Machine-learning estimates for materials that may not exist.

a-Si0.81Zr0.12Hf0.07O0.3N1.13 by ML-r2SCAN+rVV10 (remark: a learned potential made the glass) -> Young's modulus E 196 GPa
amorphous La45B35Si20 oxide by ML-r2SCAN+rVV10 (remark: a learned potential made the glass) -> Young's modulus E 71 GPa
a-Nb2O5–Bi2O3 (51 mol% Nb2O5, 49 mol% Bi2O3) by ML-r2SCAN+rVV10 (remark: a learned potential made the glass) -> Young's modulus E 58 GPa
a-Al0.74Sr0.18B0.08O1.27N0.1 by ML-r2SCAN+rVV10 (remark: a learned potential made the glass) -> Young's modulus E 107 GPa
amorphous Zn40Ga8Se52 by ML-r2SCAN+rVV10 (remark: a learned potential made the glass) -> Young's modulus E 42 GPa
amorphous La89Co11 oxide by ML-r2SCAN+rVV10 (remark: a learned potential made the glass) -> Young's modulus E 77 GPa
Co64Zr26B10 metallic glass by ML-r2SCAN (remark: a learned potential made the glass; the modulus is about 15% above a fully relaxed glass's) -> Young's modulus E 130 GPa
a-Y2O3–Al2O3–La2O3–TeO2 (26.5 mol% Y2O3, 24.8 mol% Al2O3, 19.7 mol% La2O3, 29.1 mol% TeO2) by ML-r2SCAN+rVV10 (remark: a learned potential made the glass) -> Young's modulus E 88 GPa